According to ML-r2SCAN, Ca<sub>2</sub>GeN<sub>3</sub> (P-1) has a m*<sub>DOS</sub>,h of 3.45 m₀.

At the ML-r2SCAN level, Mg<sub>3</sub>WN<sub>4</sub> (P1) shows a m*<sub>DOS</sub>,h of 3.72 m₀.

According to ML-r2SCAN, Sr16SnSi7O32 (P1) has a m*<sub>DOS</sub>,h of 13.1 m₀.

According to ML-r2SCAN+rVV10, ZrOS<sub>2</sub> (P2<sub>1</sub>/m) has a m*<sub>DOS</sub>,h of 2.16 m₀.

According to ML-r2SCAN, Au2CrIn2S6 (C2/m) has a m*<sub>DOS</sub>,h of 2.17 m₀.

According to ML-r2SCAN+U, CsMn2O4 (P-1) has a m*<sub>DOS</sub>,h of 6.5 m₀.

According to ML-r2SCAN, Sr<sub>2</sub>ThTl<sub>2</sub>Bi<sub>8</sub>Te<sub>17</sub> (C2/m) has a m*<sub>DOS</sub>,h of 1.22 m₀.

According to ML-r2SCAN+rVV10, Cr3AgGeAu2S7 (P21/m) has a m*<sub>DOS</sub>,h of 1.40 m₀.

According to ML-r2SCAN+rVV10, Na<sub>3</sub>Zn<sub>4</sub>InF<sub>12</sub> (R3) has a m*<sub>DOS</sub>,h of 7.8 m₀.

At the ML-r2SCAN+U level, LaU<sub>2</sub>O<sub>7</sub> (P2<sub>1</sub>/m) shows a m*<sub>DOS</sub>,h of 10.3 m₀.

At the ML-r2SCAN level, K<sub>2</sub>Ba(SO<sub>4</sub>)<sub>2</sub> (P2/m) shows a m*<sub>DOS</sub>,h of 12.4 m₀.

At the ML-r2SCAN+U+rVV10 level, K<sub>3</sub>Fe<sub>2</sub>Br<sub>9</sub> (P6<sub>3</sub>/mmc) shows a m*<sub>DOS</sub>,h of 3.25 m₀.

According to ML-r2SCAN+rVV10, Cs<sub>2</sub>Cu<sub>2</sub>P<sub>6</sub>Cl<sub>7</sub> (P-1) has a m*<sub>DOS</sub>,h of 6.6 m₀.

According to ML-r2SCAN+rVV10, Ca<sub>13</sub>H<sub>11</sub>N<sub>3</sub>O<sub>3</sub> (Pc) has a m*<sub>DOS</sub>,h of 11.9 m₀.

According to ML-r2SCAN+U, orthorhombic perovskite HoGaO<sub>3</sub> has a m*<sub>DOS</sub>,h of 6.4 m₀.

According to ML-r2SCAN, InTa<sub>3</sub>(PO<sub>4</sub>)<sub>6</sub> (R3) has a m*<sub>DOS</sub>,h of 13.9 m₀.

At the ML-r2SCAN level, CaHf(AlO<sub>3</sub>)<sub>2</sub> (R-3) shows a m*<sub>DOS</sub>,h of 7.7 m₀.

According to ML-r2SCAN, Sm(OH)Se (P2<sub>1</sub>/m) has a m*<sub>DOS</sub>,h of 1.33 m₀.

At the ML-r2SCAN+U+rVV10 level, Zn<sub>3</sub>MnCl<sub>8</sub> (R-3m) shows a m*<sub>DOS</sub>,h of 5.6 m₀.

According to ML-r2SCAN, YSbO<sub>4</sub> (P2<sub>1</sub>/c) has a m*<sub>DOS</sub>,h of 4.6 m₀.

According to ML-r2SCAN, C5H7Br3N2 (P21/c) has a m*<sub>DOS</sub>,h of 7.8 m₀.

According to ML-r2SCAN+rVV10, silver gallium telluride (AgGaTe<sub>2</sub>) (I4/mcm) has a m*<sub>DOS</sub>,h of 0.79 m₀.

According to ML-r2SCAN+rVV10, NaScS<sub>2</sub> (R-3m) has a m*<sub>DOS</sub>,h of 1.55 m₀.

At the ML-r2SCAN level, ZnB6MoC3S7 (P4mm, No. 99) shows a m*<sub>DOS</sub>,h of 1.85 m₀.

At the ML-r2SCAN+rVV10 level, CsK<sub>7</sub>Si<sub>8</sub>S<sub>20</sub> (P-1) shows a m*<sub>DOS</sub>,h of 6.8 m₀.

At the ML-r2SCAN level, Cu2NbTi2KF18 (P-1, No. 2) shows a m*<sub>DOS</sub>,h of 17.7 m₀.

According to ML-r2SCAN, Rb<sub>2</sub>Ca<sub>2</sub>UO<sub>6</sub> (I-4m2) has a m*<sub>DOS</sub>,h of 7.8 m₀.

According to ML-r2SCAN, Cs<sub>2</sub>LiEuF<sub>6</sub> (Fm-3m) has a m*<sub>DOS</sub>,h of 17.1 m₀.

At the ML-r2SCAN+rVV10 level, BaRh2GeTe2S2 (C2) shows a m*<sub>DOS</sub>,h of 1.51 m₀.

At the ML-r2SCAN level, CsH<sub>2</sub>SbO<sub>4</sub> (P2<sub>1</sub>) shows a m*<sub>DOS</sub>,h of 14.9 m₀.

According to ML-r2SCAN+U, CsLiO (P4/nmm) has a m*<sub>DOS</sub>,h of 6.0 m₀.

At the ML-r2SCAN+rVV10 level, C<sub>6</sub>H<sub>5</sub>Br<sub>3</sub>Sn (C2/c) shows a m*<sub>DOS</sub>,h of 5.2 m₀.